Approximate values from a learned model for possibly hypothetical materials

With an ML model of a dielectric-dependent hybrid+SOC, we obtain for β-In0.5Ga1.5O3/β-Al0.5Ga1.5O3 on β-AlIn0.25Ga0.75O3(001) (remark: this method failed a lab check) an electron barrier from the first layer into the second of 0.8 eV.
With an ML model of a dielectric-dependent hybrid+SOC, we obtain for the interface of PbHfO3 with SrZrO3 (substrate: SrSnO3(001)) (remark: this method failed a lab check) an electron barrier from the first layer into the second of 1.3 eV.
Calculations on La0.5Bi0.5ScO3/Sr0.5Pb0.5TiO3 on PrScO3(001) with an ML model of a dielectric-dependent hybrid+SOC (remark: this method failed a lab check) yield an electron barrier from the first layer into the second of -1.1 eV.
With an ML model of a dielectric-dependent hybrid+SOC, we obtain for β-AlIn0.5Ga0.5O3/β-Al0.5In0.5GaO3 on β-Al0.25Ga1.75O3(001) (remark: this method failed a lab check) an electron barrier from the first layer into the second of -0.2 eV.